ML estimates for real and hypothetical materials (not calculations)

ML-r2SCAN run on Bi₂CaNiPtTi(102) surface (space group I2₁2₁2₁) finished: surface energy = 1.04 J/m²
ML-HSE06 run on CuNdO₂(101̄0) surface (space group P6₃/mmc), from the bulk band edges (remark: 4f levels left out) finished: ionization energy = 5.65 eV
ML-r2SCAN run on AlNPt₂(601) surface (space group Cm) finished: work function = 5.15 eV
an ML model of a learned potential run on melt-quenched amorphous TeO₂–Al₂O₃–MgO (68.3 mol% TeO₂, 22 mol% Al₂O₃, 9.8 mol% MgO) finished: density = 4.08 g/cm³
ML-r2SCAN run on HfSnO4 (space group Pmmm), (101) surface finished: ionization energy = 7.47 eV
ML-r2SCAN run on AsS₃Y(001) surface (space group P2₁/m) finished: ionization energy = 6.26 eV
ML-HSE06 run on AgAsMnO₄(100) surface (space group P1̄), from the bulk band edges finished: ionization energy = 6.73 eV
ML-r2SCAN+rVV10 run on ordered RaSe₀.₅Te₀.₅ (space group R3̄m) finished: electron effective mass = 0.40 electron masses
ML-r2SCAN run on Cu₃Se₃TaTe (space group R3m), temp. 300 K finished: isotopically pure lattice thermal conductivity = 4.5 W/(m K)
ML-r2SCAN run on GeRe₆Rh (space group R3̄m) finished: formation energy = 0.08 eV per atom
ML-r2SCAN run on La5TbAl6O18 (space group Pmmn), (011) surface (remark: 4f levels left out) finished: ionization energy = 6.06 eV
ML-DD-RSH-CAM run on ordered Ga₀.₇₅Al₀.₂₅N (space group Pm), N monovacancy (remark: further charges may be stable) finished: transition level above valence band (0/-1) = 4.07 eV